Machine-learning estimates, not calculations

Fm-3m LaSb(100) on Pm-3m TbZn(100)
functional: ML-estimated r2SCAN+rVV10
work of separation: 1.65 J/m²

CuSe₂(101) (Pnnm) on a TmIn₃(100) (Pm-3m) substrate
functional: ML-estimated r2SCAN+rVV10
work of separation: 2.14 J/m²

Ag₃Sn(100) (Pmmn) on an Au(110) (Fm-3m) substrate
functional: ML-estimated r2SCAN+rVV10
work of separation: 2.08 J/m²

Co(111) (Fm-3m) on a CdZnTe₂(001) (P-4m2) [zincblende (100)] substrate
functional: ML-estimated r2SCAN+rVV10
remark: this method failed a lab check: work of separation
work of separation: 1.31 J/m²